Read every value below as a machine-learned estimate of what the stated method would give, not as a calculation or measurement. Some random noise has been added.

According to ML-r2SCAN, the segregation energy per atom (most stable interface position minus a position inside the semiconductor) for interstitial Ag at an interface site in the Ta/Ge(001) stack (remark: an idealized interface) equals -2.2 eV.
The ML-r2SCAN relaxed work of separation for TiSi-ended Ti5Si3(0001) (Mn5Si3 structure) covered first with 2.1 atoms/nm² of B and then with Sc(0001) (remark: not checked against measurements) is 3.5 J/m².
With ML-HSE06, the defect-pair binding energy (all species neutral, positive for attraction) for a complex of Cl substituting for O and a single Ta atom replacing Ti at nearest-neighbour separation in rutile TiO2 is about 0.31 eV.
Our ML-HSE06 estimate of the defect-pair binding energy for Al at an interstitial site with the Mg_Ga substitutional defect as its nearest neighbour in Ga2O3 (remark: all defects neutral) is 4.97 eV.
For CuAu(101) in contact with Ti-ended TiB2(0001) (aluminium diboride structure) across an interface containing C at a coverage of 2/3 ML (remark: this method has passed no lab check, and failed one on pairs that react), ML-r2SCAN+rVV10 gives the separation energy per unit area (after relaxation, impurity kept on the side that minimizes the energy) as 2.06 J/m2.
In this work, the relaxed separation work (lower of the values for leaving the impurity on the film or on the substrate) for a film of Pd(111) on KTaO3(110) (cubic perovskite structure) with F impurities at 8.9e14 cm⁻² at the interface (remark: this method failed a lab check: a work of adhesion's change between two substrates) at the ML-r2SCAN+rVV10 level is 2.00 J/m2.
Going by ML-HSE06, the association energy (energy released on pairing, with all species neutral) for a single B interstitial and Zr on the Ge sublattice in adjacent positions in the SiGe, ordered as zinc blende (the real alloy is random) lattice should be about 1.5 eV.
The ML-HSE06 functional places the binding energy (drop in energy from two distant neutral defects to one neutral pair) for a defect pair in Si (Fd-3m) with Pt occupying one Si site next to Cd occupying one Si site at 0.6 eV.
ML-HSE06 puts the pair binding energy (neutral charge states, negative if unbound) for interstitial H and the N interstitial side by side in TiO2 (I41/amd) at 3.43 eV.
In the ML-HSE06 description of the nearest-neighbour pair of one Bi atom in place of a host Ga atom and the Bi-on-P substitution in zinc-blende GaP (remark: all defects neutral), the defect-pair binding energy is about 0.5 eV.
[ML-HSE06] The pairwise binding energy for Ru on the Ge sublattice as a nearest neighbour of the Sc_Ge substitutional defect in SiGe, ordered as zinc blende (the real alloy is random) (remark: all defects neutral) is 0.6 eV.
